Machine-learning estimates, not calculations

At the ML-r2SCAN+rVV10 level, cubic LaPd3(100) grown on tetragonal Ta2B(211) shows a work of separation of 4.27 J/m². According to ML-r2SCAN+rVV10, Pmc21 ScAlN2(010) [wurtzite (10-10)] on F-43m BeSe(100) has a work of separation of 2.36 J/m². At the ML-r2SCAN+rVV10 level, tetragonal CaMoO4(001) grown on orthorhombic Bi2SiO5(100) shows a work of separation of 1.21 J/m². According to ML-r2SCAN+rVV10, cubic ZnSe(110) grown on hexagonal Al5C3N(0001) has a work of separation of 0.41 J/m². According to ML-r2SCAN+rVV10, a Re(0001) coating on Pd2Si(0001) (Fe2P structure) (remark: this method has passed no lab check, and failed one on pairs that react) has a work of separation of 3.62 J/m². At the ML-r2SCAN+rVV10 level, bcc Ta(110) grown on cubic CsF(100) (remark: this method failed a lab check: work of separation) shows a work of separation of 0.56 J/m². At the ML-r2SCAN+rVV10 level, cubic ZrIr3(100) grown on tetragonal Ni3P(100) shows a work of separation of 4.25 J/m². According to ML-r2SCAN+rVV10, cubic HoTl(111) grown on TaN(10-10) (P-62m) has a work of separation of 3.51 J/m². According to ML-r2SCAN+rVV10, WC-type MoP(10-11) grown on orthorhombic Nb2C(100) has a work of separation of 3.8 J/m². According to ML-r2SCAN+rVV10, δ-ZnCl2(010) grown on monoclinic Al2O3(100) has a work of separation of 0.4 J/m². At the ML-r2SCAN+rVV10 level, rhombohedral Ti5Al2C3(0001) grown on hexagonal Cd(0001) shows a work of separation of 3.05 J/m². According to ML-r2SCAN+rVV10, Fm-3m ThSe(100) on Pnma SrZrO3(010) (remark: this method failed a lab check: work of separation) has a work of separation of 1.53 J/m².